At the ML model of a dielectric-dependent hybrid+SOC level, a Ca0.5Pb0.5Zr0.75Sn0.25O3/BaSnO3 heterostructure (substrate: Sr0.5Pb0.5ZrO3(001)) (remark: this method failed a lab check) shows an Ec(BaSnO3) - Ec(Ca0.5Pb0.5Zr0.75Sn0.25O3) of -2.70 eV.

At the ML-r²SCAN+rVV10 level, monoclinic FeTeS4 in C2/m shows a bulk modulus of 37.1 GPa.

According to ML-r2SCAN, orthorhombic Al2Ti4Si3Ge12C in Fdd2 has a plasma frequency of 3.13 eV.

At the ML-r2SCAN level, amorphous Al30.33Ti4.99Zr2.3Ge0.77O61.61 (remark: a learned potential made the glass) shows a DC dielectric constant of 11.2.

At the ML-r²SCAN on a learned potential's paths level, Te migration by the interstitial mechanism in K2AsTe2 in Pnma (charge: 3, path: the easiest) shows a diffusion energy barrier of 0.34 eV.

According to ML-PBEsol+SOC, hexagonal Nb2NaCN2 in P63/mmc has a ρ(300 K) of 69 μΩ cm.

At the ML-r²SCAN+rVV10 level, the (310) surface of monoclinic Cd4Hg3Te6Cl2 in Cm shows an ionization energy of 5.68 eV.

At the ML-r2SCAN level, pyrochlore Hf2Sm2O7 (remark: 4f levels left out) shows an estimated E_gap of 4.14 eV.

According to ML-HSE06+SOC, InAs0.125P0.625Sb0.25/In0.1875Al0.25Ga0.5625As0.875Sb0.125 on GaAs(001) (remark: this method failed a lab check) has an Ec(In0.1875Al0.25Ga0.5625As0.875Sb0.125) - Ec(InAs0.125P0.625Sb0.25) of 0.37 eV.

At the ML-r²SCAN+U level, tetragonal NiBa2F6 in P42/mnm shows an electron effective mass m* of 23.8 m_e.

According to ML-r2SCAN, the (0001) surface of Co3Ru4 in R-3m has an Ead of O using r²SCAN of -0.27 eV.

According to ML-r²SCAN, quasi-harmonic to first order, monoclinic Co2Ga9Ti2Si2B in P2/m has a direction-averaged linear expansion coefficient αL(300 K) computed with the r2SCAN functional of 11.8 10⁻⁶/K.

At the ML-r²SCAN, from the Fermi surface level, rhombohedral Ta2CaNaO6 in R32 shows a direction-averaged plasma frequency of 3.92 eV.

At the ML-r²SCAN+rVV10 level, amorphous Lu18.6Si17.9O63.6 (remark: a learned potential made the glass) shows an E-modulus of 93 GPa.

At the ML-r2SCAN level, orthorhombic Sc4La3Li2C8 in Pmm2 shows a modulus of elasticity in shear of 55 GPa.

At the ML-r2SCAN level, orthorhombic VRh2KO6 in Cmc21 shows an estimated E_gap of 1.15 eV.